ML-r2SCAN predicts that Al₂GaCoGe₃O₁₂ (space group R3) has a max. longitudinal piezo coefficient e of 0.24 C/m2. ML-r2SCAN gives AsO2F (space group Cc) a max. longitudinal piezo coefficient e of 0.63 C/m2. ML-r2SCAN predicts that LuIn(PO₄)₂ (space group I4̄m2) has a max. longitudinal piezo coefficient e of 0.13 C/m2. ML-r2SCAN predicts that LuHfSbO₆ (space group P4₂nm) has a max. longitudinal piezo coefficient e of 0.20 C/m2. ML-r²SCAN and HSE06 gives Ra3La4O9 (space group R3) a max. longitudinal piezo coefficient e of 0.72 C/m2. ML-r2SCAN gives Na₃ReO₅ (space group P3₁21) a max. longitudinal piezo coefficient e of 0.32 C/m2. ML-r2SCAN gives Na₁₂V₃PO₁₆ (space group Pmn2₁) a max. longitudinal piezo coefficient e of 0.34 C/m2. ML-r²SCAN and HSE06 gives Ca3Sc4S9 (space group R3) a max. longitudinal piezo coefficient e of 0.56 C/m2.